# Learned estimates of DFT results (not simulated directly)

crystal, space group, theory, result
LiBeP, P63mc, ML-r2SCAN+rVV10 and r2SCAN, highest polar longitudinal frequency 630 cm-1
MgFe2SnRuO8, "P-1, no. 2", ML-r2SCAN shifted to the HSE06 gap, refractive index at 589 nm 2.6